According to ML-DFT-r2SCAN, KNaLaTaO5 (P4/nmm) has a vibrational frequency with the highest IR intensity of 357 1/cm. According to ML-DFT-r2SCAN, a neutral iodine-site vacancy in cubic Mg26AgSe26I (No. 216) has a change in net magnetic moment per vacancy of 0.98 Bohr magnetons. According to ML-r²SCAN+rVV10, trigonal KSnCsCl6 (No. 163) has an E_form (SOC) of -1.8 eV per atom. At the ML-DFT-r2SCAN level, monoclinic Ga5Ca2 (No. 12) shows a reflectivity for light of wavelength 450 nm of 60 %.